# ML estimates for materials that may not exist (not calculations)

With ML-DFT (r2SCAN), we obtain for the (001) face of Th3As5S [C2/m, No. 12] an adsorption energy of F by r2SCAN of -1.10 eV.
With ML-r²SCAN+U+rVV10, we obtain for the (331) face of Cu6SmO8 [Fm-3m, No. 225] a surface energy of 1.15 J/m2.